ML-r2SCAN with HSE06 band edges gives Se-site F in Cu<sub>2</sub>CdSiTeSe<sub>3</sub> (space group Cm) (growth conditions most conducive to defect formation) (remark: further charges may be stable) a defect formation energy at mid-gap of 1.5 eV.